{"compound": "cubic Sr4P3", "space_group": "I-43d, no. 220", "method": "ML-r2SCAN+rVV10", "average imaginary part of the interband relative permittivity (800–2500 nm)": 7.0}
{"compound": "cubic HfRuIrZn", "space_group": "F-43m, no. 216", "method": "ML-r2SCAN", "average imaginary part of the interband relative permittivity (800–2500 nm)": 23.9}
{"compound": "BiGe", "space_group": "Pnma", "method": "ML-r2SCAN", "average imaginary part of the interband relative permittivity (800–2500 nm)": 29.8}
{"compound": "orthorhombic SrRhGa3", "space_group": "Cmcm, no. 63", "method": "ML-r2SCAN", "average imaginary part of the interband relative permittivity (800–2500 nm)": 41.8}
{"compound": "tetragonal Sc2IrLi", "space_group": "P4/mmm, no. 123", "method": "ML-r2SCAN", "average imaginary part of the interband relative permittivity (800–2500 nm)": 26.0}
{"compound": "hexagonal KBaZr2SnPt2", "space_group": "P63/mmc, no. 194", "method": "ML-r2SCAN", "average imaginary part of the interband relative permittivity (800–2500 nm)": 15.1}
{"compound": "BaSr2Al2Sb4", "space_group": "C2/m", "method": "ML-r2SCAN+rVV10", "average imaginary part of the interband relative permittivity (800–2500 nm)": 2.9}
{"compound": "YTiGe4", "space_group": "Amm2", "method": "ML-r2SCAN", "average imaginary part of the interband relative permittivity (800–2500 nm)": 37.5}
{"compound": "rhombohedral Cs2In3NiGePt3", "space_group": "R-3m, no. 166", "method": "ML-r2SCAN", "average imaginary part of the interband relative permittivity (800–2500 nm)": 21.9}
{"compound": "orthorhombic CrFeO4", "space_group": "Cmmm, no. 65", "method": "ML-r2SCAN+U", "average imaginary part of the interband relative permittivity (800–2500 nm)": 6.7}
{"compound": "Au3TiTe4", "space_group": "P-3m1", "method": "ML-r2SCAN", "average imaginary part of the interband relative permittivity (800–2500 nm)": 19.3}
{"compound": "orthorhombic Pt2GeGa", "space_group": "Pmn21, no. 31", "method": "ML-r2SCAN", "average imaginary part of the interband relative permittivity (800–2500 nm)": 15.8}